Fe3CoPd2 (space group #65) by ML-DFT (r2SCAN) => elastic constant (C44) 94.5 GPa
Cs3ReO4 (space group #121) by ML-r2SCAN shifted to the HSE06 gap => refractive index at long wavelengths 1.84
Sc4AgN3 (space group #62) by ML-DFT (r2SCAN) => interband ε2 (0.5 eV) 33.9
AgFeNb2O7 (space group #2) by ML-r2SCAN+U => elastic constant (C33) 200 GPa